AgAl24O36 (space group P2/m) by ML-r²SCAN → CBM effective mass 6 m0